# Properties predicted by machine learning for real and hypothetical materials

[ML-r2SCAN meta-GGA] LaNiZnSn2 [P4/nmm]: plasma frequency = 4.0 eV
[ML-r2SCAN meta-GGA] ordered CaIn0.5Ga3.5 [P-4m2]: plasma frequency = 4.6 eV
[ML-r2SCAN meta-GGA] Ti2Co3Ir3 [Im-3m]: plasma frequency = 3.8 eV
[ML-r2SCAN meta-GGA] Ti4Mg4Zn [I4/mmm]: plasma frequency = 2.7 eV